# Estimates from a network trained on simulations (not simulated directly)

compound; space group; functional; plasma frequency [eV]
Ti2CoAs; P21/m; ML-r²SCAN; 2.5
LaZn2In4; Pnma; ML-r²SCAN; 3.8
Ca4Mn6Ga3Ge3; P-3m1; ML-r²SCAN; 1.7
Sr8S2Ge; Cm; ML-r²SCAN; 1.3